Neural-network predictions for materials that may not exist (not first-principles results)

We ran ML-r2SCAN on Ru₃Au₄Zn₄ (Immm, no. 71) and found that its plasma frequency is 4.10 eV.
We ran ML-r2SCAN on Sr₂BiO₄ (I4/mmm, no. 139) and found that its plasma frequency is 2.90 eV.